Values estimated by a neural network.

- melt-quenched amorphous Si₈₄C₁₆ (density 2.482 g/cm³): ML-r2SCAN+rVV10 (remark: a learned potential made the glass) Young's modulus 143 GPa
- melt-quenched amorphous 41.5TeO₂–40.4TiO₂–14.5BaO–3.6Bi₂O₃ (mol%): ML-r2SCAN+rVV10 (remark: a learned potential made the glass) Young's modulus 56 GPa
- amorphous Sb36Ba33B17Y14 oxide: ML-r2SCAN+rVV10 (remark: a learned potential made the glass) Young's modulus 51 GPa
- melt-quenched amorphous Ge₁₈Sb₃Se₅₆Te₂₃: ML-r2SCAN+rVV10 (remark: a learned potential made the glass) Young's modulus 15 GPa
- melt-quenched amorphous 39.9Ta₂O₅–30.8SiO₂–29.4HfO₂ (mol%): ML-r2SCAN+rVV10 (remark: a learned potential made the glass) Young's modulus 89 GPa
- melt-quenched amorphous 88MgO–8ZnO–4GeO₂ (mol%): ML-r2SCAN+rVV10 (remark: a learned potential made the glass) Young's modulus 121 GPa
- melt-quenched amorphous 91GeO₂–9ZnO (mol%): ML-r2SCAN+rVV10 (remark: a learned potential made the glass) Young's modulus 45 GPa
- amorphous Hf54W46 oxide: ML-r2SCAN+rVV10 (remark: a learned potential made the glass) Young's modulus 69 GPa
- amorphous Si71B18N11: ML-r²SCAN (remark: a learned potential made the glass; the modulus is about 15% above a fully relaxed glass's) Young's modulus 103 GPa
- melt-quenched amorphous 18.9Bi₂O₃–36.5TiO₂–16.2La₂O₃–28.4PbO (mol%): ML-r2SCAN+rVV10 (remark: a learned potential made the glass) Young's modulus 54 GPa
- melt-quenched amorphous Ge₃₈Si₁₂Te₄₆S₄: ML-r2SCAN+rVV10 (remark: a learned potential made the glass) Young's modulus 28 GPa
- amorphous Si62La32B6 oxynitride with 67% N: ML-r2SCAN+rVV10 (remark: a learned potential made the glass) Young's modulus 120 GPa
- amorphous Si96B4 oxynitride with 51% N: ML-r2SCAN+rVV10 (remark: a learned potential made the glass) Young's modulus 161 GPa
- melt-quenched amorphous Ga₅₂Si₁₅S₂₀Te₁₃: ML-r2SCAN+rVV10 (remark: a learned potential made the glass) Young's modulus 64 GPa
- melt-quenched amorphous 46La₂O₃–54BaO (mol%): ML-r2SCAN+rVV10 (remark: a learned potential made the glass) Young's modulus 53 GPa
- a-Co₇₃Si₂₁Zr₆: ML-r²SCAN (remark: a learned potential made the glass; the modulus is about 15% above a fully relaxed glass's) Young's modulus 168 GPa
- melt-quenched amorphous In₄₁Te₄₁S₁₈: ML-r2SCAN+rVV10 (remark: a learned potential made the glass) Young's modulus 30 GPa
- a-Co₇₉B₁₃Zr₈: ML-r²SCAN (remark: a learned potential made the glass; the modulus is about 15% above a fully relaxed glass's) Young's modulus 157 GPa
- a-Co₄₇Ta₂₁W₂₀Zr₁₂: ML-r²SCAN (remark: a learned potential made the glass; the modulus is about 15% above a fully relaxed glass's) Young's modulus 150 GPa
- melt-quenched amorphous Ge₂₃Sb₃₁Se₃₆Te₁₀: ML-r2SCAN+rVV10 (remark: a learned potential made the glass) Young's modulus 25 GPa
- melt-quenched amorphous Ag₃₅Te₂₆Se₃₉: ML-r2SCAN+rVV10 (remark: a learned potential made the glass) Young's modulus 31 GPa
- amorphous Bi67Ca18Te12Nb3 oxide: ML-r2SCAN+rVV10 (remark: a learned potential made the glass) Young's modulus 43 GPa
- melt-quenched amorphous Te₇₁H₂₉ (density 1.947 g/cm³): ML-r2SCAN+rVV10 (remark: a learned potential made the glass) Young's modulus 24 GPa
- a-Zr₅₆Pt₁₉Cu₁₇B₈: ML-r²SCAN (remark: a learned potential made the glass; the modulus is about 15% above a fully relaxed glass's) Young's modulus 86 GPa
- a-Ni₅₄Zr₂₈P₁₈: ML-r²SCAN (remark: a learned potential made the glass; the modulus is about 15% above a fully relaxed glass's) Young's modulus 130 GPa
- melt-quenched amorphous 78Ga₂O₃–15Lu₂O₃–7Ta₂O₅ (mol%): ML-r2SCAN+rVV10 (remark: a learned potential made the glass) Young's modulus 110 GPa
- melt-quenched amorphous 52.8SiO₂–24.3B₂O₃–14.6Al₂O₃–8.3TiO₂ (mol%): ML-r2SCAN+rVV10 (remark: a learned potential made the glass) Young's modulus 57 GPa
- melt-quenched amorphous Ge₃₄Bi₅₄Se₁₂: ML-r2SCAN+rVV10 (remark: a learned potential made the glass) Young's modulus 34 GPa
- melt-quenched amorphous Al₀.₅₂Si₀.₄₂B₀.₀₆O₁.₃₉₇N₀.₂₀₉: ML-r2SCAN+rVV10 (remark: a learned potential made the glass) Young's modulus 119 GPa
- amorphous Ta44Ni38Nb18 oxide: ML-r2SCAN+rVV10 (remark: a learned potential made the glass) Young's modulus 92 GPa
- melt-quenched amorphous H₅₆P₂₂Si₁₅O₇ (density 2.254 g/cm³): ML-r2SCAN+rVV10 (remark: a learned potential made the glass) Young's modulus 72 GPa
- melt-quenched amorphous Si₆₅N₂₉H₆ (density 1.821 g/cm³): ML-r2SCAN+rVV10 (remark: a learned potential made the glass) Young's modulus 75 GPa